C4H8BNaO4 (space group C2/c), H_C
functional: ML-r2SCAN with HSE06 band edges
remark: further charges may be stable
transition level above valence band (+1/0): 1.94 eV

ErAs/AlGaN2 (0001) stack
functional: ML-r2SCAN with HSE06 band edges
remark: this method failed a lab check; 4f levels left out
electron barrier: 1.40 eV

AgCaScMoO6 (space group P63mc), (11-20) surface
functional: ML-DFT-r2SCAN
surface energy: 0.68 J/m²

Ba2ZrCo5MoO14 (space group P21/c)
functional: ML-r2SCAN+U
shear modulus: 48.6 GPa

Ca2Sb2Te5 (100) surface (space group P21)
functional: ML-DFT-r2SCAN
ionization potential: 5.09 eV

Mg3Hg3PdS8 (space group R-3m)
functional: ML-r2SCAN+U and HSE06
electronic permittivity: 7.33

HgZn2O2S (space group Cmc21)
functional: ML-r2SCAN and r2SCAN+rVV10
static dielectric constant: 13.3

La3Al2Sn2 (space group Immm), paired Al-on-Sn and Sn-on-Al antisites, charge: 0
functional: ML-DFT-r2SCAN
energy to exchange two nearby atoms: 0.39 eV

PdTe2/ML GeS
functional: ML-r2SCAN+rVV10
unrelaxed work of separation: 0.34 J/m²

CaIn2O4 (space group P1)
functional: ML-r2SCAN+U
remark: without LO-TO splitting
highest zone-center phonon frequency: 618 cm⁻¹

BaMn2(PO4)2 (001) surface (space group C2)
functional: ML-r2SCAN+U+rVV10
surface energy: 0.81 J/m²

amorphous Al59Ta22Hf19 oxynitride with 50% N
functional: ML-DFT-r2SCAN
remark: a learned potential made the glass
static dielectric constant: 15.8

MgTa2O6 (space group Pbcn), Ta and Mg on each other's sites, charge: 0
functional: ML-DFT-r2SCAN
energy to exchange two nearby atoms: 1.70 eV

Ti2Rh5/Ge (110) stack
functional: ML-DFT-r2SCAN
interface energy: 0.21 J/m²

amorphous SiO2/HfO2 with a mixed-oxide dipole layer (50% Gd, 50% Li)
functional: ML-DFT-r2SCAN
remark: a learned potential made the glass; this method failed a lab check; the HfO2 is largely crystalline
threshold shift: -0.703 V

Co3Cr deposited on a-HfO2
functional: ML-DFT-r2SCAN
remark: a learned potential made the glass
unrelaxed work of separation: 2.33 J/m²

Na2Co2Te7 (space group P21212)
functional: ML-DFT-HSE06
estimated band gap: 0.64 eV

a-Hf20.3Ta9.2Ti2.2O68.2
functional: ML-r2SCAN with HSE06's shift
remark: a learned potential made the glass; this method failed a lab check
estimated Tauc gap: 4.61 eV

ScV4CrTe4O9 (space group P-1)
functional: ML-DFT-r2SCAN
remark: without LO-TO splitting
highest zone-center phonon frequency: 689 cm⁻¹

a-Sr21.6Si13.7Al6.2O58.4
functional: ML-DFT-r2SCAN
remark: a learned potential made the glass
formation energy: -3.20 eV/atom

Ti16Sn5N12 (space group P63/mmc)
functional: ML-r2SCAN+rVV10
formation energy: -1.56 eV per atom

CdAl4P4Se (space group P42/mnm), V_Al
functional: ML-r2SCAN with HSE06 band edges
remark: further charges may be stable
transition level above valence band (0/-1): 0.91 eV

CdCWO6 (space group P312)
functional: ML-DFT-HSE06
estimated band gap: 3.89 eV

Sr2ZrSiHg2S8 (space group P1)
functional: ML-DFT-r2SCAN
bulk modulus: 39.4 GPa

ordered LuGaSe2.625S0.375 (space group Cmc21)
functional: ML-DFT-HSE06
estimated band gap: 2.20 eV

ordered Na1.5Li0.5O (space group Ibam), Na_Li, in the growth that favours it most
functional: ML-r2SCAN with HSE06 band edges
remark: further charges may be stable
formation energy with Fermi level in mid gap: 0.08 eV

a-GaBSeS (atomic ratio Ga:B:Se:S = 11:38:38:13)
functional: ML-r2SCAN with HSE06's shift
remark: a learned potential made the glass; this method failed a lab check
estimated Tauc gap: 2.43 eV

Li7Zn6F19 (space group P21/c)
functional: ML-DFT-r2SCAN
hole mass: 6.1 m_e

HMg2AlSe4 (space group I-42m), (110) surface, from the bulk band edges
functional: ML-r2SCAN+rVV10
ionization potential: 6.48 eV

In0.75Ga0.25As0.5625Sb0.4375/InAs0.8125Sb0.1875 on GaSb(001)
functional: ML-HSE06+SOC
remark: this method failed a lab check
electron barrier from the first layer into the second: -0.22 eV

diamond (carbon), diffusion of interstitial C, path: the easiest
functional: ML-r2SCAN on a learned potential's paths
migration barrier: 0.63 eV

SrNi(PO4)2 (space group R-3)
functional: ML-r2SCAN+U
hole mass: 4.3 m_e